A machine-learned model estimated all of the following values to approximate the stated functional; they are not calculations or measurements. Some random noise has been added.

In this work, the association energy (> 0 is attractive) for neutral pair from neutral constituents for H on Si's site next to P on Ge's site in zinc-blende SiGe (F-43m, an ordered alloy) at the ML-hybrid DFT (HSE06) level is 1.3 eV.
If you need the binding energy (positive if they attract) (between neutral defects) for the Mo_i-Ag_Si complex in Si, ML-hybrid DFT (HSE06) gives 1.9 eV.
If ML-hybrid DFT (HSE06) is used for a Ga substitutional complexed with an interstitial F atom in diamond-cubic Ge, the resulting pair binding energy (energy released on pairing) for neutral pair from neutral constituents is about 0.6 eV.
The ML-hybrid DFT (HSE06) binding energy (positive if they attract) (between neutral defects) for the Pd_i–Cl_i pair in C-type Y2O3 is 3.8 eV.
The ML-hybrid DFT (HSE06) data give the binding energy Eb (positive means attraction) for neutral pair from neutral constituents for Be on Ge's site next to Fe on Ge's site in zinc-blende SiGe (F-43m, an ordered alloy) as 0.15 eV.
If you need the relaxed adhesion energy (work per area to split the interface, minimized over which surface keeps the impurity) for the Co(0001)/β-gallia-structured Ga2O3(100) interface after the addition of carbon impurities at 1.3e15 cm⁻² (remark: this method failed a lab check: a work of adhesion's change between two substrates), ML-r2SCAN+rVV10 gives 0.6 J/m2.
This section concerns Co(0001) on Al-terminated V2AlC(0001) with 9.9e14 atoms/cm² of carbon trapped beneath the film (remark: not checked against measurements), whose relaxed separation work in ML-DFT (r2SCAN) is 2.93 J/m2.
Method: ML-hybrid DFT (HSE06); property: sequential binding energy (energy with which the preformed neutral cluster holds one further neutral interstitial); structure: the defect in diamond cubic elemental silicon made by adding the chlorine interstitial to a vacant site bordered by four Be in substitutional positions; value: 5.9 eV.
The table lists the ML-DFT (r2SCAN) solute segregation energy (energy with the dopant at its preferred interface site less that with it in the semiconductor) for substitutional zinc on the Si site placed at the a-Al2Mg2O5-on-Si(001) interface (remark: an idealized interface; a learned potential made the glass) as -0.18 eV.
The ML-hybrid DFT (HSE06) data give the E$_{bind}$ (isolated defects minus complex) for neutral pair from neutral constituents for Zr$_\text{Mo}$-Li$_\text{i}$ in 2H-molybdenum disulfide (P6$_{3}$/mmc, #194) as 1.1 eV.
The ML-hybrid DFT (HSE06) data give the binding energy (positive if they attract) (between neutral defects) for B on Ge's site next to interstitial Hf in diamond-cubic Ge (Fd-3m) as 1.5 eV.
Turning to the nearest-neighbour configuration of the ruthenium adatom and a single boron adatom in ML WS2, the ML-hybrid DFT (HSE06) pair binding energy (neutral charge states, negative if unbound) amounts to 3.11 eV.
We consider the Zn2V cluster in Si-I after capturing a single gold interstitial, for which the ML-hybrid DFT (HSE06) neutral-interstitial binding energy is about 4.3 eV.
Within the ML-r2SCAN+rVV10 approximation, the separation energy per unit area (after relaxation, impurity kept on the side that minimizes the energy) for Cr(110) deposited over 1.0e15 atoms/cm² of magnesium on NbN(110) (remark: this method has passed no lab check, and failed one on pairs that react) takes the value 2.4 J/m2.
ML-DFT (r2SCAN) interfacial dopant segregation energy for selenium on a host lattice site placed at the Sr-on-Ge(111) interface (remark: an idealized interface): -1.9 eV.
Next is a Fe–Li defect pair (FeY–LiY) in C-type Y2O3, where ML-hybrid DFT (HSE06) puts the binding energy (positive if they attract) (between neutral defects) at 1.22 eV.
We report the ML-hybrid DFT (HSE06) binding energy (positive means attraction) for neutral defects for a Bi–Nb defect pair (Bi_Ga–Nb_In) in InGaZnO₄ (P2/m, long-range-ordered alloy) as 1.1 eV.
